Pnnm FeP2(101) on Fdd2 PtF4(100), fit 2 | ML-r2SCAN+rVV10 with HSE06 band edges | valence-band offset (FeP$_2$ minus PtF$_4$) 0.94 eV
rhombohedral InSe(0001)/Te(10$\bar{1}$0) | ML-r2SCAN+rVV10 with HSE06 band edges | valence-band offset (InSe minus Te) -0.94 eV